Properties predicted by machine learning for real and hypothetical materials (not simulated directly):

With ML-r2SCAN+rVV10, we obtain for TiO2 (101) (P42/mnm) with a SrMg2Sb2 (0001) overlayer (remark: this method failed a lab check) an interface separation energy of 0.9 J m⁻².

Calculations on SrCaGe (001) with a ZrN (100) overlayer with ML-r2SCAN+rVV10 (remark: this method failed a lab check) yield an interface separation energy of 1.0 J m⁻².

With ML-r2SCAN+rVV10, we obtain for Nb5Ge3 (110) with a Pt2Si (101) overlayer (remark: this method failed a lab check) an interface separation energy of 3.7 J m⁻².

Calculations on ZrS3 (001) with a WSi2 (001) overlayer with ML-r2SCAN+rVV10 (remark: this method failed a lab check) yield an interface separation energy of 0.9 J m⁻².

With ML-r2SCAN+rVV10, we obtain for SnO (001) with a ZrSi2 (010) overlayer (remark: this method failed a lab check) an interface separation energy of 1.2 J m⁻².

With ML-r2SCAN+rVV10, we obtain for ZnSnP2 (101) with a Bi2O2Se (101) overlayer, fit 2 (remark: this method failed a lab check) an interface separation energy of 0.7 J m⁻².

Calculations on GeS (001) with a PbSe (100) overlayer with ML-r2SCAN+rVV10 (remark: this method failed a lab check) yield an interface separation energy of 0.4 J m⁻².

Calculations on PdSb2 (100) with a NbIr3 (100) overlayer with ML-r2SCAN+rVV10 (remark: this method failed a lab check) yield an interface separation energy of 3.1 J m⁻².